Machine-learning estimates, not calculations

formula	functional	work of separation [J m⁻²]
Fd-3m PrMg2(111) on P-6m2 WC(10-11)	ML-estimated r2SCAN+rVV10	3.09
orthorhombic TaNi3(001)/tetragonal Ta2Ni(110) interface	ML-estimated r2SCAN+rVV10	5.52